Approximate values from a learned model for real and hypothetical materials (not calculations).

Task: estimate the ML-r2SCAN meta-GGA result for La2RhZnIn (P21/m).
Answer: imaginary part of the interband dielectric function at 2 eV 19.3

Q: What does ML-r2SCAN meta-GGA give for Ba2Y4Nb3Co6 (C2/m, no. 12)?
A: The imaginary part of the interband dielectric function at 2 eV is 21.1.

Q: What does ML-r2SCAN meta-GGA give for PtCu7Zn4 (P-1, no. 2)?
A: The imaginary part of the interband dielectric function at 2 eV is 7.9.

Q: What does ML-r2SCAN meta-GGA give for Y3NbAl3Au3 (C2/m, no. 12)?
A: The imaginary part of the interband dielectric function at 2 eV is 18.6.

Q: What does ML-r2SCAN meta-GGA give for SrPdCuGa2 (I-4m2, no. 119)?
A: The imaginary part of the interband dielectric function at 2 eV is 11.6.

Q: What does ML-r2SCAN meta-GGA give for Sc2RhIrTi4 (Amm2, no. 38)?
A: The imaginary part of the interband dielectric function at 2 eV is 20.8.

Q: What does ML-r²SCAN+rVV10 give for Sr2CaSbIr7N3 (P4/mmm)?
A: The imaginary part of the interband dielectric function at 2 eV is 16.6.

Task: estimate the ML-r²SCAN+rVV10 result for Ca5Sc10MnCo2Sb6 (Pbam).
Answer: imaginary part of the interband dielectric function at 2 eV 12.9

Task: estimate the ML-r2SCAN meta-GGA result for CuMnTe2 (P-4m2, no. 115).
Answer: imaginary part of the interband dielectric function at 2 eV 0.90

Q: What does ML-r2SCAN meta-GGA give for MgCu6Ge2Ir9PdRu (I-4m2, no. 119)?
A: The imaginary part of the interband dielectric function at 2 eV is 26.1.

Q: What does ML-r2SCAN meta-GGA give for MnPd5Ir2 (I4/mmm, no. 139)?
A: The imaginary part of the interband dielectric function at 2 eV is 23.8.

Task: estimate the ML-r2SCAN meta-GGA result for Fe3Co3SiW6 (R-3m, no. 166).
Answer: imaginary part of the interband dielectric function at 2 eV 29.2